Surrogate-model predictions

According to ML-predicted r²SCAN+rVV10, B2 YAg (110) on a tetragonal MgH2 (100) substrate (remark: this method failed a lab check: work of separation) has a separation work of 1.3 J/m^2.